compound  method  remark  result
cubic Rb2Te(110) grown on half-Heusler LiZnP(110)  ML-r²SCAN+rVV10 with HSE06 band edges  -  valence-band offset (Rb2Te minus LiZnP) -1.13 eV
ε-GaSe(0001) grown on tetragonal PtS(110)  ML-r²SCAN+rVV10 with HSE06 band edges  -  valence-band offset (GaSe minus PtS) -0.12 eV
P63mc CdBr2(0001) [4H polytype] on R3c BiAlO3(11-20)  ML-r²SCAN+rVV10 with HSE06 band edges  -  valence-band offset (CdBr2 minus BiAlO3) -0.55 eV
tetragonal AlGaAs2(112) [zincblende (110)] grown on monoclinic Ba2Bi2O5(100)  ML-r²SCAN+rVV10 with HSE06 band edges  -  valence-band offset (AlGaAs2 minus Ba2Bi2O5) 1.57 eV
Fdd2 Au2O3(100) on Fdd2 Sr3P4(100)  ML-r²SCAN+rVV10 with HSE06 band edges  -  valence-band offset (Au2O3 minus Sr3P4) -1.05 eV
rhombohedral YOF(0001) grown on cubic Ge(111), lattice match 2  ML-r²SCAN+rVV10 with HSE06 band edges  -  valence-band offset (YOF minus Ge) -3.29 eV
monoclinic As2Te3(100) grown on orthorhombic RuGa2(111)  ML-r²SCAN+rVV10 with HSE06 band edges  -  valence-band offset (As2Te3 minus RuGa2) -0.74 eV
Pbam PbZrO3(100) on Fm-3m CaS(100)  ML-r²SCAN+rVV10 with HSE06 band edges  -  valence-band offset (PbZrO3 minus CaS) 0.05 eV
orthorhombic Bi2O2S(011) grown on SiO2(001) [P41212]  ML-r²SCAN+rVV10 with HSE06 band edges  -  valence-band offset (Bi2O2S minus SiO2) 2.75 eV
tetragonal LiOH(001) grown on rhombohedral LiCoO2(10-14)  ML-r²SCAN+rVV10 with HSE06 band edges  -  valence-band offset (LiOH minus LiCoO2) -1.81 eV
trigonal MgO2H2(0001) grown on ε-GaSe(0001)  ML-r²SCAN+rVV10 with HSE06 band edges  -  valence-band offset (MgO2H2 minus GaSe) -0.24 eV
tetragonal SnO2(101) grown on orthorhombic AlInN2(010) [wurtzite (10-10)]  ML-r²SCAN+rVV10 with HSE06 band edges  -  valence-band offset (SnO2 minus AlInN2) -1.32 eV
tetragonal BaHfN2(001) grown on tetragonal CuGaSe2(110)  ML-r²SCAN+rVV10 with HSE06 band edges  -  valence-band offset (BaHfN2 minus CuGaSe2) 0.78 eV
trigonal SrMg2Bi2(0001) grown on cubic BaS(100)  ML-r²SCAN+rVV10 with HSE06 band edges  -  valence-band offset (SrMg2Bi2 minus BaS) 2.71 eV
half-Heusler HoNiSb(110) grown on tetragonal AlGaAs2(112) [zincblende (110)]  ML-r²SCAN+rVV10 with HSE06 band edges  4f levels left out  valence-band offset (HoNiSb minus AlGaAs2) 0.65 eV
Immm Sr2PdO3(001) on R-3m RbLaSe2(0001)  ML-r²SCAN+rVV10 with HSE06 band edges  -  valence-band offset (Sr2PdO3 minus RbLaSe2) -1.00 eV